A fitted model's guesses (not first-principles results)

When Ba0.5Sr0.5TiO3/K0.5Na0.5Ta0.25Nb0.75O3 on GdScO3(001) is calculated with an ML model of a dielectric-dependent hybrid + spin-orbit coupling (remark: this method failed a lab check), the valence band discontinuity ΔE_v (positive if higher in Ba₀.₅Sr₀.₅TiO₃) is 0.27 eV. When the junction between BaSn₀.₅Ti₀.₅O₃ and AgTaO₃ on Ba₀.₅Sr₀.₅Zr₀.₅Ti₀.₅O₃(001) is calculated with an ML model of a dielectric-dependent hybrid + spin-orbit coupling (remark: this method failed a lab check), the valence band discontinuity ΔE_v (positive if higher in BaSn₀.₅Ti₀.₅O₃) is -0.73 eV. We ran an ML model of a dielectric-dependent hybrid + spin-orbit coupling on KTa0.5Nb0.5O3/KNbO3 on PrScO3(001) (remark: this method failed a lab check) and found that its valence band discontinuity ΔE_v (positive if higher in KTa₀.₅Nb₀.₅O₃) is -0.09 eV. We ran an ML model of a dielectric-dependent hybrid + spin-orbit coupling on β-In0.25Ga1.75O3/β-AlIn0.25Ga0.75O3 on β-Al0.5Ga1.5O3(−201) (remark: this method failed a lab check) and found that its valence band discontinuity ΔE_v (positive if higher in β-In₀.₂₅Ga₁.₇₅O₃) is 0.21 eV. When β-AlIn0.5Ga0.5O3/β-Al0.75Ga1.25O3 on β-AlGaO3(−201) is calculated with an ML model of a dielectric-dependent hybrid + spin-orbit coupling (remark: this method failed a lab check), the valence band discontinuity ΔE_v (positive if higher in β-AlIn₀.₅Ga₀.₅O₃) is 0.45 eV. When β-Al0.75Ga1.25O3/β-Al0.75In0.5Ga0.75O3 on β-Al0.75Ga1.25O3(−201) is calculated with an ML model of a dielectric-dependent hybrid + spin-orbit coupling (remark: this method failed a lab check), the valence band discontinuity ΔE_v (positive if higher in β-Al₀.₇₅Ga₁.₂₅O₃) is -0.49 eV. We ran an ML model of a dielectric-dependent hybrid + spin-orbit coupling on CaSnO3/K0.5Ag0.5Ta0.25Nb0.75O3 on BaSnO3(001) (remark: this method failed a lab check) and found that its valence band discontinuity ΔE_v (positive if higher in CaSnO₃) is -0.93 eV. When the junction between BaHf₀.₅Ti₀.₅O₃ and BaZrO₃ on NdGaO₃(001) is calculated with an ML model of a dielectric-dependent hybrid + spin-orbit coupling (remark: this method failed a lab check), the valence band discontinuity ΔE_v (positive if higher in BaHf₀.₅Ti₀.₅O₃) is 0.21 eV. We ran an ML model of a dielectric-dependent hybrid + spin-orbit coupling on the junction between Ba₀.₅Sr₀.₅HfO₃ and LaAl₀.₇₅Lu₀.₂₅O₃ on PbTiO₃(001) (remark: this method failed a lab check) and found that its valence band discontinuity ΔE_v (positive if higher in Ba₀.₅Sr₀.₅HfO₃) is -0.57 eV. When CaHfO3/AgSbO3 on PbZr0.25Sn0.75O3(001) is calculated with an ML model of a dielectric-dependent hybrid + spin-orbit coupling (remark: this method failed a lab check), the valence band discontinuity ΔE_v (positive if higher in CaHfO₃) is -0.99 eV. When La0.5Y0.5Sc0.75Lu0.25O3/LaScO3 on GdScO3(001) is calculated with an ML model of a dielectric-dependent hybrid + spin-orbit coupling (remark: this method failed a lab check), the valence band discontinuity ΔE_v (positive if higher in La₀.₅Y₀.₅Sc₀.₇₅Lu₀.₂₅O₃) is 0.21 eV. We ran an ML model of a dielectric-dependent hybrid + spin-orbit coupling on Ba0.5Sr0.5Hf0.25Ge0.75O3/BaTiO3 on Ba0.5Sr0.5Zr0.75Sn0.25O3(001) (remark: this method failed a lab check) and found that its valence band discontinuity ΔE_v (positive if higher in Ba₀.₅Sr₀.₅Hf₀.₂₅Ge₀.₇₅O₃) is -0.20 eV. We ran an ML model of a dielectric-dependent hybrid + spin-orbit coupling on the junction between LaScO₃ and BaHf₀.₅Ti₀.₅O₃ on PbSnO₃(001) (remark: this method failed a lab check) and found that its valence band discontinuity ΔE_v (positive if higher in LaScO₃) is 0.01 eV. We ran an ML model of a dielectric-dependent hybrid + spin-orbit coupling on BaHf0.5Ti0.5O3/PbSnO3 on KTa0.75Nb0.25O3(001) (remark: this method failed a lab check) and found that its valence band discontinuity ΔE_v (positive if higher in BaHf₀.₅Ti₀.₅O₃) is -0.58 eV. When the junction between Ba₀.₅Ca₀.₅GeO₃ and PbSnO₃ on Ba₀.₅Pb₀.₅TiO₃(001) is calculated with an ML model of a dielectric-dependent hybrid + spin-orbit coupling (remark: this method failed a lab check), the valence band discontinuity ΔE_v (positive if higher in Ba₀.₅Ca₀.₅GeO₃) is -0.48 eV. When the junction between β-In₀.₅Ga₁.₅O₃ and β-AlGaO₃ on β-Al₁.₂₅In₀.₅Ga₀.₂₅O₃(001) is calculated with an ML model of a dielectric-dependent hybrid + spin-orbit coupling (remark: this method failed a lab check), the valence band discontinuity ΔE_v (positive if higher in β-In₀.₅Ga₁.₅O₃) is 0.19 eV. When NaNb0.75Sb0.25O3/Ba0.5Sr0.5TiO3 on BiLuO3(001) is calculated with an ML model of a dielectric-dependent hybrid + spin-orbit coupling (remark: this method failed a lab check), the valence band discontinuity ΔE_v (positive if higher in NaNb₀.₇₅Sb₀.₂₅O₃) is -0.23 eV. We ran an ML model of a dielectric-dependent hybrid + spin-orbit coupling on the junction between PbHfO₃ and Ba₀.₅Sr₀.₅ZrO₃ on SrTiO₃(001) (remark: this method failed a lab check) and found that its valence band discontinuity ΔE_v (positive if higher in PbHfO₃) is 1.23 eV. When the junction between SrSnO₃ and PbHf₀.₅Ti₀.₅O₃ on Ba₀.₅Pb₀.₅HfO₃(001) is calculated with an ML model of a dielectric-dependent hybrid + spin-orbit coupling (remark: this method failed a lab check), the valence band discontinuity ΔE_v (positive if higher in SrSnO₃) is -1.38 eV. When the junction between BaZr₀.₂₅Ti₀.₇₅O₃ and Ba₀.₅Pb₀.₅HfO₃ on PrScO₃(001) is calculated with an ML model of a dielectric-dependent hybrid + spin-orbit coupling (remark: this method failed a lab check), the valence band discontinuity ΔE_v (positive if higher in BaZr₀.₂₅Ti₀.₇₅O₃) is -0.49 eV. We ran an ML model of a dielectric-dependent hybrid + spin-orbit coupling on Sr0.5Pb0.5TiO3/KTa0.5Nb0.5O3 on SrTiO3(001) (remark: this method failed a lab check) and found that its valence band discontinuity ΔE_v (positive if higher in Sr₀.₅Pb₀.₅TiO₃) is 1.23 eV. When KTaO3/La0.5Y0.5ScO3 on Ba0.5Ca0.5HfO3(001) is calculated with an ML model of a dielectric-dependent hybrid + spin-orbit coupling (remark: this method failed a lab check), the valence band discontinuity ΔE_v (positive if higher in KTaO₃) is 0.14 eV. We ran an ML model of a dielectric-dependent hybrid + spin-orbit coupling on PbSnO3/BaTiO3 on SrSnO3(001) (remark: this method failed a lab check) and found that its valence band discontinuity ΔE_v (positive if higher in PbSnO₃) is 0.28 eV. When the junction between PbSn₀.₅Ti₀.₅O₃ and KNbO₃ on PbSnO₃(001) is calculated with an ML model of a dielectric-dependent hybrid + spin-orbit coupling (remark: this method failed a lab check), the valence band discontinuity ΔE_v (positive if higher in PbSn₀.₅Ti₀.₅O₃) is 0.49 eV.